Surrogate-model predictions

Formula  Theory  Remark  Work of separation W$_{sep}$ [J/m2]
CdSe(10$\bar{1}$0) [P6$_3$mc] with a RuAl(111) [Pm$\bar{3}$m] overlayer  ML-predicted r²SCAN+rVV10  this method failed a lab check: work of separation  2.4